Estimates from a network trained on simulations for known or invented materials.

| Crystal | Method | Remark | Dens. [g/cm^3] |
|---|---|---|---|
| Ga0.6In0.4O1.5 glass | ML-r2SCAN+rVV10 | a learned potential made the glass | 5.97 |
| amorphous Na41Zr39Sn20 oxide | ML-r2SCAN+rVV10 | a learned potential made the glass | 4.70 |
| Sn0.26Zn0.15Te0.07Se0.52 glass | ML-r2SCAN+rVV10 | a learned potential made the glass | 5.27 |
| Ge0.42Se0.56S0.02 glass | ML-r2SCAN+rVV10 | a learned potential made the glass | 4.52 |
| P0.8Si0.2O2.4 glass | ML-r2SCAN+rVV10 | a learned potential made the glass | 2.50 |
| amorphous Co72Si12P16 | ML-r2SCAN | a learned potential made the glass | 7.73 |
| amorphous Ta79B7W14 | ML-r2SCAN | a learned potential made the glass | 15.95 |
| Fe0.45Zr0.15B0.4 glass | ML-r2SCAN | a learned potential made the glass | 6.69 |
| amorphous Si74Sr26 oxynitride with 6% N | ML-r2SCAN+rVV10 | a learned potential made the glass | 3.00 |
| non-crystalline Fe0.93P0.07 | ML-r2SCAN | a learned potential made the glass | 7.44 |
| amorphous Co66Si16Hf18 | ML-r2SCAN | a learned potential made the glass | 9.94 |
| amorphous Ge32Si31Te37 | ML-r2SCAN+rVV10 | a learned potential made the glass | 4.64 |
| In0.41Zn0.3Al0.29O1.35 glass | ML-r2SCAN+rVV10 | a learned potential made the glass | 5.50 |
| amorphous Ge66W19Hf15 oxide | ML-r2SCAN+rVV10 | a learned potential made the glass | 4.76 |
| amorphous Ga25Hf6Se62S7 | ML-r2SCAN+rVV10 | a learned potential made the glass | 4.82 |
| Lu0.82Si0.18O1.59 glass | ML-r2SCAN+rVV10 | a learned potential made the glass | 8.19 |
| amorphous Si78B15Hf7 oxynitride with 67% N | ML-r2SCAN+rVV10 | a learned potential made the glass | 3.28 |
| amorphous Hf85Lu15 oxide | ML-r2SCAN+rVV10 | a learned potential made the glass | 9.48 |
| amorphous La46Pb29Se25 oxide | ML-r2SCAN+rVV10 | a learned potential made the glass | 6.36 |
| Zn0.64In0.21Ti0.15O1.255 glass | ML-r2SCAN+rVV10 | a learned potential made the glass | 5.69 |
| amorphous Ga78Hf17Zr5 oxynitride with 50% N | ML-r2SCAN+rVV10 | a learned potential made the glass | 6.31 |
| LaAlOxNy glass (La:Al = 87:13, O:N = 61:39) | ML-r2SCAN+rVV10 | a learned potential made the glass | 5.92 |
| MgLaYOxNy glass (Mg:La:Y = 86:7:7, O:N = 94:6) | ML-r2SCAN+rVV10 | a learned potential made the glass | 3.51 |
| Ta0.85Lu0.1Ti0.05O2.375 glass | ML-r2SCAN+rVV10 | a learned potential made the glass | 7.56 |